Machine-learning estimates, not calculations

| Crystal | Method | Remark | Work of separation [J/m²] |
|---|---|---|---|
| P4/nmm Ta2Se(001) on Pmn21 AgCd2GaS4(100) | ML-estimated r2SCAN+rVV10 | this method failed a lab check: work of separation | 0.42 |